{"formula": "Rb2SrBiO6", "sg": "Fm-3m, #225", "xc": "ML-DFT-r2SCAN", "mass-specific isochoric heat capacity at 298 K [J g⁻¹ K⁻¹]": 0.378}
{"formula": "Ti2FeNiSb2", "sg": "I-42d, #122", "xc": "ML-r2SCAN+rVV10", "mass-specific isochoric heat capacity at 298 K [J g⁻¹ K⁻¹]": 0.302}
{"formula": "Cs2Au2O(AsO4)2", "sg": "P-1", "xc": "ML-DFT-r2SCAN", "mass-specific isochoric heat capacity at 298 K [J g⁻¹ K⁻¹]": 0.300}
{"formula": "Ca2Gd(CO3)2F3", "sg": "Pbcn, #60", "xc": "ML-DFT-r2SCAN", "mass-specific isochoric heat capacity at 298 K [J g⁻¹ K⁻¹]": 0.584}
{"formula": "strontium selenite", "sg": "P2_1/c, #14", "xc": "ML-DFT-r2SCAN", "mass-specific isochoric heat capacity at 298 K [J g⁻¹ K⁻¹]": 0.461}
{"formula": "Zr2O(AsO4)2", "sg": "Cmce, #64", "xc": "ML-DFT-r2SCAN", "mass-specific isochoric heat capacity at 298 K [J g⁻¹ K⁻¹]": 0.493}
{"formula": "Ta6GaC4", "sg": "R-3m, #166", "xc": "ML-DFT-r2SCAN", "mass-specific isochoric heat capacity at 298 K [J g⁻¹ K⁻¹]": 0.180}
{"formula": "dysprosium indate", "sg": "Pnma, #62", "xc": "ML-DFT-r2SCAN", "mass-specific isochoric heat capacity at 298 K [J g⁻¹ K⁻¹]": 0.307}
{"formula": "As(PO4)F", "sg": "P-1, #2", "xc": "ML-r2SCAN+U", "mass-specific isochoric heat capacity at 298 K [J g⁻¹ K⁻¹]": 0.610}
{"formula": "RaGa2O4", "sg": "P6_3, #173", "xc": "ML-DFT-r2SCAN", "mass-specific isochoric heat capacity at 298 K [J g⁻¹ K⁻¹]": 0.326}
{"formula": "VNiTe5", "sg": "P4/nmm, #129", "xc": "ML-r2SCAN+rVV10", "mass-specific isochoric heat capacity at 298 K [J g⁻¹ K⁻¹]": 0.224}
{"formula": "Mn3VSnAu3", "sg": "P-1, #2", "xc": "ML-DFT-r2SCAN", "mass-specific isochoric heat capacity at 298 K [J g⁻¹ K⁻¹]": 0.207}